Values estimated by a neural network (not simulated directly).

Task: estimate the ML-HSE06+SOC result for the Al0.4375Ga0.5625P0.3125Sb0.6875/Ga0.25In0.75As heterojunction, (001) orientation, at the in-plane lattice constant of InP (remark: this method failed a lab check).
Answer: ΔEv (Al0.4375Ga0.5625P0.3125Sb0.6875 relative to In0.75Ga0.25As) 0.23 eV

Q: What does ML-r2SCAN give for Li3Ni2In3 (space group P-62m)?
A: The intrinsic resistivity at 300 K is 14.3 μΩ cm.

Task: estimate the ML-r2SCAN result for a dilute Rh solute in chromium (space group Im-3m).
Answer: solution energy referenced to the solute's elemental chemical potential 0.19 eV

Task: estimate the ML-r2SCAN result for Zr3AsN (space group Cmcm).
Answer: estimated E_gap 0.00 eV

Q: What does ML-r²SCAN+rVV10 give for Ba2AgAsSe (space group P63/mmc)?
A: The mh* is 0.320 m0.

Q: What does ML-r2SCAN give for Zr2Cu/ZnTe(001)?
A: The areal energy density of the interface is -0.05 J/m².

Task: estimate the ML-r2SCAN result for La3W on amorphous Al2O3 (remark: a learned potential made the glass).
Answer: W_sep (unrelaxed) 2.90 J/m²

Q: What does ML-r²SCAN with HSE06 band edges give for a germanium vacancy (V_Ge) in Ag2CdGeSe4 (space group I-4) (remark: further charges may be stable)?
A: The ε(1+/0) − Ev is 0.59 eV.

Task: estimate the ML-r²SCAN+rVV10 result for MnHfSe3 (space group Ama2).
Answer: mh* 0.99 m0

Task: estimate the ML-r2SCAN result for CaBi2RuS6 (space group C2).
Answer: bulk modulus B 41.2 GPa

Task: estimate the ML-r²SCAN+rVV10 result for Ca8ZnCuAg6 (space group Pmm2).
Answer: bulk modulus B 39.7 GPa

Q: What does ML-r2SCAN give for AlFe on amorphous SiO2 (remark: a learned potential made the glass)?
A: The W_sep (unrelaxed) is 0.70 J/m².

Q: What does ML-r2SCAN give for LaSe/SiGe(001)?
A: The areal energy density of the interface is 0.65 J/m².

Q: What does ML-r2SCAN give for the (10-11) surface of lanthanum monoxide (space group P-62m)?
A: The E_surf is 0.81 J/m².

Q: What does ML-r2SCAN give for Hf5Si3/Si(111), with S segregation?
A: The areal energy density of the interface is 0.46 J/m².

Q: What does ML-r²SCAN+rVV10 give for trigonal Ti6O(10-11) on an orthorhombic FeSe2(010) substrate (remark: this method failed a lab check)?
A: The work of interfacial separation is 3.58 J/m².

Q: What does ML-r²SCAN+U and HSE06 give for BaZnNiF6 (space group P-31c)?
A: The ε(0) is 7.4.

Q: What does ML-r²SCAN+rVV10 give for a-Ga0.38Sn0.37In0.25O1.685 (remark: a learned potential made the glass)?
A: The density is 6.26 g/cc.

Task: estimate the ML-r²SCAN+rVV10 result for a-Ge78S22 (remark: a learned potential made the glass).
Answer: Young's modulus E 68 GPa

Q: What does ML-r2SCAN give for crystalline RuWN2 on amorphous Al2O3 (remark: a learned potential made the glass)?
A: The W_sep (unrelaxed) is 1.56 J/m².

Q: What does ML-r²SCAN+U give for La4Ta2AlFeO14 (space group P4mm) (T = 300 K)?
A: The monoisotopic lattice thermal conductivity is 3.7 W/m·K.

Task: estimate the ML model of a dielectric-dependent hybrid+SOC result for the Pb0.5Ba0.5ZrO3/Ba0.5Sr0.5Hf0.25Sn0.75O3 heterojunction, (001) orientation, at the in-plane lattice constant of SrTiO3 (remark: this method failed a lab check).
Answer: ΔEc (Ba0.5Sr0.5Hf0.25Sn0.75O3 relative to Ba0.5Pb0.5ZrO3) 0.10 eV

Task: estimate the ML-r²SCAN+U result for the (1 0 0) surface of HfTa2O7 (space group Pa-3).
Answer: ionization energy 8.37 eV

Task: estimate the ML-HSE06 result for Ra3Ge2Po6 (space group R-3c).
Answer: estimated E_gap 1.28 eV